| crystal | symmetry | theory | α_e [Å³ per formula unit] |
|---|---|---|---|
| Mn2Sr2O2TeS | R-3 | ML-r2SCAN | 22.8 |
| PbSb2S4 | Pnma | ML-r2SCAN and r2SCAN+rVV10 | 33.5 |
| MgCa3Ge4S12O48 | C2/m | ML-r2SCAN | 49.8 |
| FeGaSiO5 | Pnma | ML-HSE06 | 9.7 |
| Zn2CoReO6 | P21/c | ML-HSE06 | 15.8 |
| ZrCaN2 | P4/nmm | ML-HSE06 | 9.4 |
| Sc3Sr3AsSi2O14 | P321 | ML-HSE06 | 31.3 |
| Sr6Ac4TiO14 | Cc | ML-r2SCAN | 47.8 |